{"compound": "GaAs0.125Sb0.875/AlAs0.0625Sb0.9375 heterostructure grown on InP0.5625Sb0.4375(110)", "method": "ML-HSE06 + spin-orbit coupling", "remark": "this method failed a lab check", "band offset VBM(GaAs0.125Sb0.875) − VBM(AlAs0.0625Sb0.9375) [eV]": 0.49}
{"compound": "In0.4375Ga0.5625Sb/In0.4375Al0.375Ga0.1875Sb heterostructure grown on InAs0.875P0.125(001)", "method": "ML-HSE06 + spin-orbit coupling", "remark": "this method failed a lab check", "band offset VBM(In0.4375Ga0.5625Sb) − VBM(In0.4375Al0.375Ga0.1875Sb) [eV]": 0.17}
{"compound": "Zn0.375Mg0.625S0.4375Te0.5625/In0.375Al0.625As0.875Sb0.125 on AlSb(001)", "method": "ML-HSE06 + spin-orbit coupling", "remark": "this method failed a lab check", "band offset VBM(Zn0.375Mg0.625S0.4375Te0.5625) − VBM(In0.375Al0.625As0.875Sb0.125) [eV]": -0.74}
{"compound": "Zn0.5Cd0.5Se/GaAs heterostructure grown on GaAs(001)", "method": "ML-HSE06 + spin-orbit coupling", "remark": "this method failed a lab check", "band offset VBM(Zn0.5Cd0.5Se) − VBM(GaAs) [eV]": -0.74}
{"compound": "Zn0.4375Cd0.5625Se0.75Te0.25/Hg0.0625Mg0.9375Se heterostructure grown on GaAs(001)", "method": "ML-HSE06 + spin-orbit coupling", "remark": "this method failed a lab check", "band offset VBM(Zn0.4375Cd0.5625Se0.75Te0.25) − VBM(Hg0.0625Mg0.9375Se) [eV]": 1.16}
{"compound": "InAs/InSb heterostructure grown on InAs(110)", "method": "ML-HSE06 + spin-orbit coupling", "remark": "this method failed a lab check", "band offset VBM(InAs) − VBM(InSb) [eV]": -1.00}
{"compound": "In0.375Al0.625As0.5625P0.4375/ZnTe heterostructure grown on ZnTe(001)", "method": "ML-HSE06 + spin-orbit coupling", "remark": "this method failed a lab check", "band offset VBM(In0.375Al0.625As0.5625P0.4375) − VBM(ZnTe) [eV]": -0.15}
{"compound": "In0.75Ga0.25As0.8125Sb0.1875/In0.5Ga0.5P heterostructure grown on AlAs0.5625P0.4375(001)", "method": "ML-HSE06 + spin-orbit coupling", "remark": "this method failed a lab check", "band offset VBM(In0.75Ga0.25As0.8125Sb0.1875) − VBM(In0.5Ga0.5P) [eV]": 1.05}
{"compound": "In0.6875Ga0.3125As0.3125P0.6875/In0.1875Al0.625Ga0.1875As0.375Sb0.625 on GaAs(001)", "method": "ML-HSE06 + spin-orbit coupling", "remark": "this method failed a lab check", "band offset VBM(In0.6875Ga0.3125As0.3125P0.6875) − VBM(In0.1875Al0.625Ga0.1875As0.375Sb0.625) [eV]": -0.77}
{"compound": "GaAs0.8125P0.1875/AlAs0.625P0.375 heterostructure grown on GaAs(110)", "method": "ML-HSE06 + spin-orbit coupling", "remark": "this method failed a lab check", "band offset VBM(GaAs0.8125P0.1875) − VBM(AlAs0.625P0.375) [eV]": 0.65}
{"compound": "In0.375Ga0.625As/Al0.9375Ga0.0625As on GaAs(001)", "method": "ML-HSE06 + spin-orbit coupling", "remark": "this method failed a lab check", "band offset VBM(In0.375Ga0.625As) − VBM(Al0.9375Ga0.0625As) [eV]": 0.69}
{"compound": "In0.4375Ga0.5625As0.9375Sb0.0625/InP heterostructure grown on In0.375Ga0.625As(001)", "method": "ML-HSE06 + spin-orbit coupling", "remark": "this method failed a lab check", "band offset VBM(In0.4375Ga0.5625As0.9375Sb0.0625) − VBM(InP) [eV]": 0.54}
{"compound": "In0.125Ga0.875As/AlAs heterostructure grown on GaAs(110)", "method": "ML-HSE06 + spin-orbit coupling", "remark": "this method failed a lab check", "band offset VBM(In0.125Ga0.875As) − VBM(AlAs) [eV]": 0.65}
{"compound": "GaAs0.9375P0.0625/Al0.8125Ga0.1875As0.9375P0.0625 on GaAs(001)", "method": "ML-HSE06 + spin-orbit coupling", "remark": "this method failed a lab check", "band offset VBM(GaAs0.9375P0.0625) − VBM(Al0.8125Ga0.1875As0.9375P0.0625) [eV]": 0.48}
{"compound": "In0.625Ga0.375As0.875Sb0.125/In0.25Al0.75As heterostructure grown on In0.375Al0.625As(001)", "method": "ML-HSE06 + spin-orbit coupling", "remark": "this method failed a lab check", "band offset VBM(In0.625Ga0.375As0.875Sb0.125) − VBM(In0.25Al0.75As) [eV]": 0.64}
{"compound": "Cd0.3125Mg0.6875S/AlAs0.5P0.5 heterostructure grown on MgS0.9375Te0.0625(110)", "method": "ML-HSE06 + spin-orbit coupling", "remark": "this method failed a lab check", "band offset VBM(Cd0.3125Mg0.6875S) − VBM(AlAs0.5P0.5) [eV]": -1.64}
{"compound": "GaP/Al0.6875Ga0.3125As0.6875P0.3125 heterostructure grown on Al0.75Ga0.25P(001)", "method": "ML-HSE06 + spin-orbit coupling", "remark": "this method failed a lab check", "band offset VBM(GaP) − VBM(Al0.6875Ga0.3125As0.6875P0.3125) [eV]": -0.10}
{"compound": "Al0.125Ga0.875As0.75P0.25/In0.3125Al0.6875As0.625Sb0.375 heterostructure grown on GaP(001)", "method": "ML-HSE06 + spin-orbit coupling", "remark": "this method failed a lab check", "band offset VBM(Al0.125Ga0.875As0.75P0.25) − VBM(In0.3125Al0.6875As0.625Sb0.375) [eV]": -0.65}
{"compound": "In0.25Ga0.75As0.6875Sb0.3125/In0.625Ga0.375As0.8125P0.1875 heterostructure grown on InP(001)", "method": "ML-HSE06 + spin-orbit coupling", "remark": "this method failed a lab check", "band offset VBM(In0.25Ga0.75As0.6875Sb0.3125) − VBM(In0.625Ga0.375As0.8125P0.1875) [eV]": 0.37}
{"compound": "GaAs/Si0.34375Ge0.5625Sn0.09375 heterostructure grown on Ge(110)", "method": "ML-HSE06 + spin-orbit coupling", "remark": "this method failed a lab check", "band offset VBM(GaAs) − VBM(Si0.34375Ge0.5625Sn0.09375) [eV]": -0.47}
{"compound": "ZnSe0.8125Te0.1875/In0.1875Al0.75Ga0.0625As0.5625P0.4375 heterostructure grown on GaAs(001)", "method": "ML-HSE06 + spin-orbit coupling", "remark": "this method failed a lab check", "band offset VBM(ZnSe0.8125Te0.1875) − VBM(In0.1875Al0.75Ga0.0625As0.5625P0.4375) [eV]": -0.01}
{"compound": "In0.5625Ga0.4375P/InAs0.9375P0.0625 on In0.625Ga0.375P(110)", "method": "ML-HSE06 + spin-orbit coupling", "remark": "this method failed a lab check", "band offset VBM(In0.5625Ga0.4375P) − VBM(InAs0.9375P0.0625) [eV]": -0.79}
{"compound": "GaAs0.625P0.375/AlAs0.75P0.25 on Al0.5Ga0.5P(001)", "method": "ML-HSE06 + spin-orbit coupling", "remark": "this method failed a lab check", "band offset VBM(GaAs0.625P0.375) − VBM(AlAs0.75P0.25) [eV]": 0.52}
{"compound": "GaAs/Al0.25Ga0.75As0.75Sb0.25 heterostructure grown on InP(001)", "method": "ML-HSE06 + spin-orbit coupling", "remark": "this method failed a lab check", "band offset VBM(GaAs) − VBM(Al0.25Ga0.75As0.75Sb0.25) [eV]": 0.00}